1. Ca3CrBi3S7F4 (space group P-6m2): ML-r²SCAN+rVV10 me* (∥ ab) 0.62 m_0
2. Rb2TiF6 (space group P63/m): ML-r²SCAN me* (∥ ab) 36 m_0